Task: estimate the ML-r2SCAN+rVV10 result for NiTe [R-3m].
Answer: intraband plasma frequency 4.93 eV